# Values estimated by a neural network for possibly hypothetical materials (not simulated directly)

Within ML-hybrid DFT (HSE06), Zr₉Sc₃Si₄Te₁₂ (No. 156) is found to have an estimated band gap of 0.0 eV.
Within ML-HSEsol, Sr₂₇S₂₆Cl (No. 216) is found to have an estimated band gap of 0.0 eV.
Within ML-hybrid DFT (HSE06), ordered Hg₀.₈Cd₀.₂Te₀.₂Se₀.₈ (No. 160) is found to have an estimated band gap of 0.0 eV.
Within ML-hybrid DFT (HSE06), NaAcTiO₄ (No. 129) is found to have an estimated band gap of 4.1 eV.
Rb₂CoTe₂ (No. 72) was studied in ML-hybrid DFT (HSE06), where its estimated band gap equals 2.6 eV.
Within ML-DD-RSH-CAM with r2SCAN's spin-orbit coupling, ordered Ge₀.₅Sn₀.₅As (No. 8) is found to have an estimated band gap of 0.9 eV.
Within ML-HSE06+D3, AgPd₈Te₈Se₈F₃₁ (No. 1) is found to have an estimated band gap of 1.8 eV.
ordered HgTe₀.₅S₀.₅ (No. 115) was studied in ML-hybrid DFT (HSE06), where its estimated band gap equals 0.0 eV.
Within ML-hybrid DFT (HSE06), CuNbMoB6 (P3) is found to have an estimated band gap of 0.0 eV.
Within ML-hybrid DFT (HSE06), Li2Ti2FeIrGe2 (P-1) is found to have an estimated band gap of 1.2 eV.
Within ML-hybrid DFT (HSE06), Pb₂CuO₂(CO₃) (No. 5) is found to have an estimated band gap of 3.0 eV.
Within ML-hybrid DFT (HSE06), CdSb₂S₄ (No. 12) is found to have an estimated band gap of 1.9 eV.
RbLiHfAl₆Se₉S₃ (No. 2) was studied in ML-DD-r2SCANH with spin-orbit coupling, where its estimated band gap equals 3.6 eV.
Cs4HgCdSn2 (P-1) was studied in ML-hybrid DFT (HSE06), where its estimated band gap equals 0.7 eV.
Within ML-hybrid DFT (HSE06), Mg₁₂Ga₁₄O₃₃ (No. 82) is found to have an estimated band gap of 4.3 eV.
Within ML-hybrid DFT (HSE06), NaPuI₄ (No. 12) is found to have an estimated band gap of 2.5 eV.